Mn6AuSi (space group Pm-3)
functional: ML-r²SCAN
compression modulus: 89 GPa